compound  symmetry  functional  imaginary permittivity ε″ at 633 nm
IrRuAlGe  F-43m  ML-r2SCAN  17
Sc5V10Si5I4  I41/a  ML-r2SCAN  19
V6Ge2C  I4/mmm  ML-r2SCAN  25
ZrFeIrGa intermetallic  No. 216  ML-r2SCAN  13
Sr2Tb3Ga5Ir  P-42m  ML-r2SCAN  20
Sr3In3Ag4 intermetallic  No. 38  ML-r2SCAN  16
Y3Pt2Ga7 intermetallic  No. 65  ML-r2SCAN  19
Fe3RhIr3  P63/m  ML-r2SCAN  39
La2Rh3Te2 (lanthanum rhodium telluride)  No. 12  ML-r2SCAN  16
Ta6O13 (tantalum oxide)  No. 12  ML-r2SCAN  4
ErCu4Ag intermetallic  No. 216  ML-r2SCAN  19
La8As3S5  No. 166  ML-r2SCAN+rVV10  1
Hf3SiC2  No. 194  ML-r2SCAN  22
PtInCa4 intermetallic  No. 11  ML-r2SCAN  13
Sn2Ru5AlSi2 (tin ruthenium aluminum silicide)  No. 127  ML-r2SCAN  17
Y5Al4Ir intermetallic  No. 123  ML-r2SCAN  29
LaHfWC3 (lanthanum hafnium tungsten carbide)  No. 11  ML-r2SCAN  14
Ca7Hf10CuAs10 (calcium hafnium copper arsenide)  No. 12  ML-r2SCAN  11
NTiNi4Ag2  No. 123  ML-r2SCAN  21
Ca3Y3HgSe8  P-4m2  ML-r2SCAN+rVV10  0
Mg5Pt4Au intermetallic  No. 123  ML-r2SCAN  16
LaAg4Ga intermetallic  No. 10  ML-r2SCAN  13
In2Ni24Te8Pt  P4/mmm  ML-r2SCAN  17
SrNbO3 (strontium niobium oxide)  No. 221  ML-r2SCAN  1
GdNi2Hg intermetallic  No. 123  ML-r2SCAN  18
Cr3PdP4 (chromium palladium phosphide)  No. 6  ML-r2SCAN  18
NbW6Mo intermetallic  No. 123  ML-r2SCAN  26
Y3MgAu4 intermetallic  No. 166  ML-r2SCAN  7
NdCa2InN (neodymium calcium indium nitride)  No. 123  ML-r2SCAN+rVV10  7
Sc2VB6  P6/mmm  ML-r2SCAN  18
Pd2Zn intermetallic  No. 62  ML-r2SCAN  20
Zr2Hf3Mn intermetallic  No. 123  ML-r2SCAN  21